# Predictions of a model fitted to DFT for materials that may not exist (not calculations)

When Rh2VSe3 [Fmm2, #42] is calculated with ML-DFT-HSE06, the predicted band-gap energy is 0.00 eV.
When BeSiB2N4 [I-42m, #121] is calculated with ML-DD-RSH-CAM with spin-orbit coupling, the predicted band-gap energy is 5.52 eV.
We ran ML-DFT-HSE06 on CuGa2GeO6 [P4/mbm, #127] and found that its predicted band-gap energy is 3.45 eV.
We ran ML-DFT-HSE06 on CaMgSe2 [Cmcm, #63] and found that its predicted band-gap energy is 3.09 eV.
We ran ML-DFT-HSE06 on PdPt2S3 [P4_2/mmc, #131] and found that its predicted band-gap energy is 1.20 eV.
We ran ML-DFT-HSE06 on C8H13N2O5P [Pc, #7] and found that its predicted band-gap energy is 4.86 eV.
When Fe3Os3Se4 [P-3, #147] is calculated with ML-DFT-HSE06, the predicted band-gap energy is 0.00 eV.
We ran ML-DD-r²SCANH with spin-orbit coupling on Sr2YGaO5 [Imma, #74] and found that its predicted band-gap energy is 5.70 eV.
When Li2Ba3HgAs2S2 [P-3m1, #164] is calculated with ML-DFT-HSE06, the predicted band-gap energy is 1.41 eV.
We ran ML-DFT-HSE06 on MgAl6SiAs8 [Pmn21] and found that its predicted band-gap energy is 2.07 eV.
We ran ML-DFT-HSE06 on NaHo2Sc2InSe2 [Amm2, #38] (remark: 4f levels left out) and found that its predicted band-gap energy is 0.00 eV.
We ran ML-DD-r²SCANH with spin-orbit coupling on TlYGeSe3 [P2_1/m, #11] and found that its predicted band-gap energy is 1.36 eV.
When RuIn17Ir6O36 [P1, #1] is calculated with ML-DFT-HSE06, the predicted band-gap energy is 1.57 eV.
We ran ML-GW (G0W0@r²SCAN) on MgCd2Ge3Sb3P3 [P-1, #2] and found that its predicted band-gap energy is 0.98 eV.
When LiNdSe2 [R-3m, #166] is calculated with ML-DFT-HSE06 (remark: 4f levels left out), the predicted band-gap energy is 2.17 eV.
When ordered HfSe1.5S0.5 [P-1, #2] is calculated with ML-DFT-HSE06, the predicted band-gap energy is 1.29 eV.